Properties predicted by machine learning for materials that may not exist (not simulated directly):

compound & symmetry & theory & CBM effective mass [mₑ] \\
\hline
NiAc$_4$O$_7$ & R3 & ML-r²SCAN & 2.9 \\
SnSc$_2$SrO$_6$ & R-3 & ML-r²SCAN & 0.65 \\
C24H46I2P2Ru & P-1 & ML-r2SCAN+rVV10 & 6.9 \\
SO & P2$_1$ & ML-r2SCAN+rVV10 & 2.12 \\
KCsSeO$_3$ & P-3m1 & ML-r²SCAN & 1.70 \\
RbTiTaO5 & Pnma & ML-r²SCAN & 1.99 \\
Sn$_3$O$_4$F$_4$ & P-4m2 & ML-r2SCAN+rVV10 & 0.37 \\
Sn$_3$Hf$_2$Sr$_{12}$Se$_{12}$O$_{10}$ & P-1 & ML-r²SCAN & 0.44 \\
Ga$_2$Tl$_2$Sb$_2$Te$_7$ & R-3m & ML-r2SCAN+rVV10 & 0.220 \\
Cs3NaZn2Sn2 & Pm & ML-r²SCAN & 0.80 \\
SnSbSe$_2$Cl & I222 & ML-r²SCAN & 0.37 \\
Ti$_2$HfSr$_2$Cs$_2$O$_8$F$_2$ & Fmm2 & ML-r2SCAN+rVV10 & 0.99 \\
PaNaK$_2$Te$_4$ & P2/m & ML-r2SCAN+rVV10 & 9.5 \\
Zn$_2$Sr$_2$RaBaO$_6$ & Cmcm & ML-r²SCAN & 0.41 \\
ScLiBaTe$_2$S & Cmcm & ML-r2SCAN+rVV10 & 0.52 \\
FrK2P & Pmmn & ML-r2SCAN+rVV10 & 0.183 \\
Ba$_4$SbPO & Cmcm & ML-r2SCAN+rVV10 & 0.32 \\
Bi$_3$SeNTe$_2$ & Pnma & ML-r²SCAN & 0.244 \\
Al$_2$ZnGeN$_4$ & P6$_3$/mmc & ML-r²SCAN & 0.275 \\
C$_7$H$_4$AgNO$_5$ & P2$_1$/c & ML-r2SCAN+rVV10 & 4.4 \\
HgPbF$_6$ & R-3 & ML-r²SCAN & 0.50 \\
AuRbO$_2$ & Cmcm & ML-r²SCAN & 1.65 \\
ScMgNaTeSe$_2$ & Imm2 & ML-r²SCAN & 0.74 \\
Sr$_7$GeN$_6$ & Pbcn & ML-r²SCAN & 0.30 \\
AuRb$_2$F$_5$ & I4mm & ML-r2SCAN+rVV10 & 5.7 \\
K3SrCr2O8H & C2/m & ML-r2SCAN+U & 11.3 \\
Ba$_3$B$_2$N$_4$ & Immm & ML-r²SCAN & 0.67 \\
IrAsSe & P2$_1$ & ML-r2SCAN+rVV10 & 0.64 \\
RbNaGeS3 & P-1 & ML-r2SCAN+rVV10 & 1.20 \\
ZrCuSbO$_5$ & Cc & ML-r2SCAN+rVV10 & 0.52 \\
BeS & P4$_2$/mnm & ML-r2SCAN+rVV10 & 0.44 \\
PrCsTe$_2$ & R-3m & ML-r2SCAN, without spin-orbit coupling, over all directions & 0.48 \\